# Predictions of a model fitted to DFT for possibly hypothetical materials (not calculations)

At the ML-r2SCAN meta-GGA level, Mg₂HfSnO₆ (R3) shows an electronic permittivity of 3.76. According to ML-r2SCAN meta-GGA, Ag₁₁InNb₆O₂₄ (P1) has an electronic permittivity by r2SCAN of 7.79.